Estimated by a model fitted to DFT

[ML-predicted HSE06 hybrid DFT] GaN, N_i–Ca_Ga complex (remark: shallow levels aren't counted): (+1/+2) charge transition level below the CBM = 2.33 eV
[ML-HSE06 hybrid DFT] ordered Hf0.5Zr0.5O2 [#7], Ta_Hf–Ta_Hf complex, an ordered alloy (remark: shallow levels aren't counted): (-2/-1) charge transition level below the CBM = 0.52 eV
[ML-HSE06 hybrid DFT] zinc-blende ZnS [#216], Na_Zn–Cu_Zn complex (remark: shallow levels aren't counted): (-2/-1) charge transition level below the CBM = 1.95 eV
[estimated HSE06 hybrid DFT] baddeleyite-type HfO2, Lu_Hf–B_Hf complex (remark: shallow levels aren't counted): (-3/-2) charge transition level below the CBM = 0.19 eV
[surrogate HSE06 hybrid DFT] AlN, P_Al–B_Al complex (remark: shallow levels aren't counted): (-2/0) charge transition level below the CBM = 0.67 eV
[ML-predicted HSE06 hybrid DFT] 2H-MoS2 [P63/mmc], interstitial C next to interstitial Fe (remark: shallow levels aren't counted): (0/+1) charge transition level below the CBM = 0.65 eV
[ML-HSE06 hybrid DFT] 2H-WSe2, Sr_W–P_Se complex (remark: shallow levels aren't counted): (0/+1) charge transition level below the CBM = 1.24 eV
[estimated HSE06 hybrid DFT] Si, N_i–Cr_i complex (remark: shallow levels aren't counted): (0/+1) charge transition level below the CBM = 0.72 eV
[ML-predicted HSE06 hybrid DFT] low quartz (SiO2), Fe_i–Ge_Si complex (remark: shallow levels aren't counted): (-1/0) charge transition level below the CBM = 0.77 eV
[ML-HSE06 hybrid DFT] InGaZnO4 [P2/m], As on Zn's site next to Nb on Ga's site, an ordered alloy (remark: shallow levels aren't counted): (+2/+3) charge transition level below the CBM = 0.17 eV